| crystal | symmetry | functional | remark | result |
|---|---|---|---|---|
| Si₃₀.₆Zr₇.₂O₃₅.₅N₂₆.₇ glass | - | ML-r²SCAN+rVV10 | a learned potential made the glass | Young's modulus 137 GPa |
| NaSr₂LaF₈ | P1, No. 1 | ML-r2SCAN | - | mean lattice thermal conductivity with one isotope of each element at 300 K by the Boltzmann equation in r2SCAN 2.20 W/(m K) |